Estimates, from a fitted model

Table. ML-estimated high-frequency dielectric constant.
Ga0.94In0.06N: 5.2
EuBe2As2: 10.0